Learned estimates of DFT results for real and hypothetical materials (not calculations):

* NbSeI (No. 160): ML-HSE06 predicted E_g 1.10 eV
* CrWF₆ (No. 148): ML-HSE06 predicted E_g 2.41 eV
* Rh₆Sn₂Ga (No. 189): ML-HSE06 predicted E_g 0.00 eV
* Cd2Ni3Ag15Br40 (C2/m): ML-HSE06 predicted E_g 0.00 eV
* Pb₄SiS₅ (No. 1): ML-HSE06 predicted E_g 1.34 eV
* Hf3Sc3O9(SbO4) (R-3m): ML-HSE06 predicted E_g 4.56 eV
* Ca9Zn3Co6Se22Cl2O10 (Pnma): ML-HSE06 predicted E_g 1.77 eV
* K₂AlF₅ (No. 12): ML-HSE06+D3 predicted E_g 9.50 eV
* CaLa₅Te₆ (No. 12): ML-HSE06 predicted E_g 0.00 eV
* CuH₁₃C₁₅Br₆N₃ (No. 84): ML-HSE06 predicted E_g 2.93 eV
* La2Ce4O11 (P-1): ML-HSE06 predicted E_g 3.62 eV
* CaC₄O₄ (No. 141): ML-HSE06 predicted E_g 4.67 eV
* Na2ZrS3 (P-1): ML-HSE06 predicted E_g 2.70 eV
* Sc2Rh3O8 (C2/m): ML-HSE06 predicted E_g 0.11 eV
* Ba₁₆AgI₃Br₂N₁₀ (No. 82): ML-HSE06 predicted E_g 1.18 eV
* Cs₂Nb₃O₅Br₇ (No. 15): ML-HSE06 predicted E_g 2.93 eV
* CsKZrS₃ (No. 63): ML-DD-r2SCANH with spin-orbit coupling predicted E_g 3.63 eV
* C₁₁H₁₁FN₂OS (No. 2): ML-HSE06 predicted E_g 3.88 eV
* Sr₃In₄Bi₄ (No. 71): ML-HSE06 predicted E_g 0.00 eV
* Zn₂BeTe₃ (No. 36): ML-HSE06+D3 predicted E_g 2.79 eV
* Ca₇Y₁₄Mg₂In₈N₈ (No. 123): ML-HSE06 predicted E_g 0.00 eV
* α-KGdW₂O₈: ML-HSE06 predicted E_g 5.18 eV
* Y2SeBr2 (C2/m): ML-HSE06 predicted E_g 0.09 eV
* YV15Mo10Rh (Imma): ML-HSE06 predicted E_g 0.00 eV
* Sr₂Pb₂BiSb (No. 6): ML-HSE06 predicted E_g 0.00 eV
* AgZrO(AsO4) (C2/c): ML-HSE06 predicted E_g 3.75 eV
* Pb₃CdSe₄ (No. 221): ML-HSE06 predicted E_g 0.00 eV
* Be₂Si₈Te₇O₃₂ (No. 11): ML-evGW0 predicted E_g 6.37 eV
* MnTi₂(PO₄)₃ (No. 167): ML-HSE06 predicted E_g 0.49 eV
* LiGeF₆ (No. 2): ML-HSE06 predicted E_g 4.47 eV
* Ba₄GdPa₃Ti₁₂ (No. 229): ML-HSE06 predicted E_g 0.00 eV
* Ag₃SbS₄ (No. 121): ML-HSE06 predicted E_g 1.11 eV